Machine-learning estimates for possibly hypothetical materials (not calculations).

[ML-r²SCAN] BaCu₁₁Al (space group C2/m): ħω_p = 4.58 eV
[ML-r²SCAN] MoAlP (space group P-62m): ħω_p = 2.24 eV
[ML-r²SCAN] LiMn2Ni2 (space group I4/mmm): ħω_p = 3.59 eV
[ML-r²SCAN] MoFeAg (space group F4̄3m): ħω_p = 3.99 eV
[ML-r²SCAN] Y₂Zn₂Ni₃Pd₃ (space group Cmcm): ħω_p = 3.44 eV
[ML-r2SCAN, from the Fermi surface] SrAg₂Mg₃ (space group P6₃/mmc): directionally averaged Drude plasma energy = 5.04 eV
[ML-r²SCAN] Mg₄Ti₃Zn₄Si₃W₄ (space group Immm): ħω_p = 2.75 eV
[ML-r²SCAN] Zr₆PdZn (space group I4/mmm): ħω_p = 3.12 eV
[ML-r²SCAN] KTl (space group P6₃/mmc): ħω_p = 1.14 eV
[ML-r²SCAN] ZrTiCu₂Al₂ (space group I4̄2d): ħω_p = 1.59 eV
[ML-r²SCAN] Rb₃AgSn₃Bi₆Au₂ (space group P2): ħω_p = 2.51 eV
[ML-r²SCAN] Ta₃Fe₈Cu₂Ru₂Pt₂ (space group F4̄3m): ħω_p = 2.56 eV